K2LiAl3Ge3O12 (space group P3m1) by ML-HSE06 hybrid DFT => electronic permittivity 2.49
TbPtSb (space group F4̄3m, #216) by ML-r2SCAN meta-GGA => electronic permittivity 17.5
Mg3BeTe2Se2 (space group P-43m) by ML-r2SCAN meta-GGA => electronic permittivity by r2SCAN 5.03
Cd₃ZnSi₃P₆Se (space group R3, #146) by ML-r2SCANh => electronic permittivity 8.4